Output of a DFT surrogate for possibly hypothetical materials (not simulated directly).

Ra2Mn4CuN5 [C2/c] | ML-r2SCAN | interband ε2 at 3 eV 7.4
AcOs2Ga2B [P4/mmm] | ML-r2SCAN | interband ε2 at 3 eV 13
monoclinic Ir₂ZnC [P2₁/m] | ML-r2SCAN | interband ε2 at 3 eV 14
orthorhombic Ga₃Sn₈ [Immm] | ML-r2SCAN | interband ε2 at 3 eV 8
SrPd4Mg2Al [R-3m] | ML-r2SCAN | interband ε2 at 3 eV 6.0
tetragonal Sr₂Pd₃Sb₄Y [P4̄m2] | ML-r2SCAN | interband ε2 at 3 eV 11
monoclinic PdZn₁₁In [C2/m] | ML-r2SCAN | interband ε2 at 3 eV 9
tetragonal Zr₂TaCoPt₆ [P4̄] | ML-r2SCAN | interband ε2 at 3 eV 23
rhombohedral Mg₃Ti₅N₈ [R3̄m] | ML-r2SCAN | interband ε2 at 3 eV 9
monoclinic IrTe₄ [P2₁/c] | ML-r2SCAN | interband ε2 at 3 eV 17
hexagonal Y₄SrGa₅Sn [P6̄m2] | ML-r2SCAN | interband ε2 at 3 eV 15
orthorhombic Ba₅Ca [P222₁] | ML-r2SCAN | interband ε2 at 3 eV 3.1
monoclinic Zr₃NiPd₃As₄ [Pm] | ML-r2SCAN | interband ε2 at 3 eV 15
rhombohedral La₃Ni₇Pd₂ [R3̄m] | ML-r2SCAN | interband ε2 at 3 eV 17
monoclinic Zr₃Au₄Zn₇ [C2/m] | ML-r2SCAN | interband ε2 at 3 eV 12
tetragonal Ni₁₄GaAs [P4/mmm] | ML-r2SCAN | interband ε2 at 3 eV 11